Output of a DFT surrogate for known or invented materials (not first-principles results):

When the (11-20) surface of AlSb in P63mc (from the bulk band edges) is calculated with ML-DFT (r2SCAN), the ionization potential (IP) is 4.95 eV.

We ran ML-DFT (r2SCAN) on the (001) surface of Sr3(CO3)Cl4 in Pnma (from the bulk band edges) and found that its ionization potential (IP) is 6.71 eV.

When the γ-BeLi₂O₄Si (0 1 1) surface (from the bulk band edges) is calculated with ML-DFT (r2SCAN), the ionization potential (IP) is 7.19 eV.

When the ordered Hg₀.₅Cd₀.₅S (0 0 1) surface in P4̄m2, #115 (from the bulk band edges) is calculated with ML-hybrid DFT (HSE06), the ionization potential (IP) is 6.12 eV.

When the (401) surface of Li3Y2PuTe6 in C2/m (from the bulk band edges) is calculated with ML-hybrid DFT (HSE06), the ionization potential (IP) is 5.21 eV.

When the Ba₂Cu₅S₆Y (1 0 0) surface in C2/m, #12 (from the bulk band edges) is calculated with ML-hybrid DFT (HSE06), the ionization potential (IP) is 3.54 eV.

We ran ML-r2SCAN+rVV10 on the (010) surface of Ba2TiSe4 in Pnma (from the bulk band edges) and found that its ionization potential (IP) is 5.71 eV.

When the (101) surface of CaYCuS3 in P21/m (from the bulk band edges) is calculated with ML-hybrid DFT (HSE06), the ionization potential (IP) is 6.09 eV.

We ran ML-DFT (r2SCAN) on the (10-1) surface of InSc3N4 in P2/c (from the bulk band edges) and found that its ionization potential (IP) is 4.08 eV.

We ran ML-DFT (r2SCAN) on the ordered Ba₀.₅Ca₀.₅SnO₃ (0 1 0) surface in Pmn2₁, #31 (from the bulk band edges) and found that its ionization potential (IP) is 6.28 eV.

We ran ML-hybrid DFT (HSE06) on the (11-26) surface of MgHfN2 in R-3m (from the bulk band edges) and found that its ionization potential (IP) is 4.72 eV.

When the N₂SiZn (1 1 0) surface in I4̄2d, #122 (from the bulk band edges) is calculated with ML-hybrid DFT (HSE06), the ionization potential (IP) is 7.11 eV.